Predictions of a model fitted to DFT for known or invented materials (not simulated directly).

We ran ML-r²SCAN on Al9Zn2Ga6As20Au3 (P4/mmm, No. 123) and found that its plasma frequency is 2.09 eV. When Si2OS3 (P2/c, No. 13) is calculated with ML-r2SCAN+rVV10, the estimated band gap is 3.97 eV. When a neutral Al vacancy defect (Vac(Al)) in Al3Ag3Ge2B (P4/mbm, No. 127) (μ_Al at the Al-rich limit) is calculated with ML-r²SCAN, the defect formation energy is 0.58 eV. When amorphous Si48Nb46Zr6 oxynitride with 14% N is calculated with ML-r2SCAN with HSE06's shift (remark: a learned potential made the glass; this method failed a lab check), the estimated Tauc gap is 3.85 eV. When Sc3Hf (Imm2, No. 44) is calculated with ML-r²SCAN, the shear modulus is 41.1 GPa. We ran an ML model of a learned potential on glassy Si–Y–Ti–O–N (29.6 at.% Si, 6.2 at.% Y, 2.7 at.% Ti, 36.9 at.% O and 24.6 at.% N) and found that its density is 3.16 g/cm³. When the 1L-WSi2N4/Ru(10-11) interface is calculated with ML-r2SCAN+rVV10, the unrelaxed work of separation is 0.61 J/m². When LiAl2 (Fm-3m, No. 225) is calculated with ML-r²SCAN, the mean linear thermal expansion at 300 K is 20.1 ppm/K. When glassy SiSbTeSe (atomic ratio Si:Sb:Te:Se = 6:6:77:11) is calculated with an ML model of a learned potential, the density is 5.44 g/cm³. We ran ML-HSE on LaTeI (P4/nmm, No. 129) and found that its electronic permittivity is 6.92. When the interface of SrGeO3 with NaSbO3 on BaTiO3(001) is calculated with an ML model of a dielectric-dependent hybrid+SOC (remark: this method failed a lab check), the hole barrier from the first layer into the second is 0.81 eV. We ran an ML model of a dielectric-dependent hybrid+SOC on SrHf0.5Ti0.5O3/LaScO3 on SrTiO3(001) (remark: this method failed a lab check) and found that its electron barrier from the first layer into the second is 1.69 eV. We ran ML-r2SCAN+rVV10 with HSE06 band edges on ZnO2H2(001) (P212121) with a Sr3SiO5(110) (P4/ncc) overlayer and found that its valence offset (film less substrate) is 2.06 eV. We ran ML-r2SCAN+rVV10 with HSE06 band edges on P4/nmm SrTiN2(001) on Fm-3m SnTe(110) and found that its valence offset (film less substrate) is -0.62 eV. When AsOCl3 (P1, No. 1) is calculated with ML-r2SCAN and r2SCAN+rVV10, the electronic permittivity is 2.92. When the (201) surface of Zr2Y2C3 (C2/m) is calculated with ML-r²SCAN, the work function is 2.98 eV.